* Dy2GaMo2As2O14 [P4bm, #100]: ML-r2SCAN+U shifted to the HSE06 gap direct absorption edge (α = 10 μm⁻¹) 3.9 eV
* Cs2LiAuCl6 [I4/mmm, #139]: ML-r2SCAN+rVV10 shifted to the HSE06 gap direct absorption edge (α = 10 μm⁻¹) 2.6 eV
* Rb2BiSb2 [Fmmm, #69]: ML-r2SCAN shifted to the HSE06 gap with spin–orbit coupling direct absorption edge (α = 10 μm⁻¹) 1.0 eV
* HfTe2I2 [C2/m, #12]: ML-r2SCAN+rVV10 shifted to the HSE06 gap direct absorption edge (α = 10 μm⁻¹) 1.9 eV
* Sr3CaTiSn3O12 [I212121, #24]: ML-r2SCAN shifted to the HSE06 gap direct absorption edge (α = 10 μm⁻¹) 5.2 eV
* PtGeTe [P21/c, #14]: ML-r2SCAN shifted to the HSE06 gap direct absorption edge (α = 10 μm⁻¹) 1.2 eV
* Cs3K6Na3Mg2F16 [C2, #5]: ML-r2SCAN+rVV10 shifted to the HSE06 gap direct absorption edge (α = 10 μm⁻¹) 9.1 eV
* C13H17ClO5Se [P21]: ML-r2SCAN+rVV10 shifted to the HSE06 gap direct absorption edge (α = 10 μm⁻¹) 5.3 eV
* Si12H4O2S5 [P-1, #2]: ML-r2SCAN+rVV10 shifted to the HSE06 gap direct absorption edge (α = 10 μm⁻¹) 2.9 eV
* HSbOF2 [Pbca]: ML-r2SCAN+rVV10 shifted to the HSE06 gap direct absorption edge (α = 10 μm⁻¹) 5.8 eV
* Mg2LuScTe5 [Cmc21, #36]: ML-r2SCAN+rVV10 shifted to the HSE06 gap direct absorption edge (α = 10 μm⁻¹) 2.7 eV
* O14H8MnZn8 [C2/c, #15]: ML-r2SCAN+rVV10 shifted to the HSE06 gap direct absorption edge (α = 10 μm⁻¹) 5.0 eV
* AgNbO3 [R-3, #148]: ML-r2SCAN shifted to the HSE06 gap direct absorption edge (α = 10 μm⁻¹) 4.2 eV
* AlMoTeO6 [P-31c, #163]: ML-r2SCAN shifted to the HSE06 gap direct absorption edge (α = 10 μm⁻¹) 2.1 eV
* Ag2NaClF6 [I4/mmm]: ML-r2SCAN shifted to the HSE06 gap direct absorption edge (α = 10 μm⁻¹) 3.0 eV
* K3I2Cl [Immm]: ML-r2SCAN+rVV10 shifted to the HSE06 gap direct absorption edge (α = 10 μm⁻¹) 5.9 eV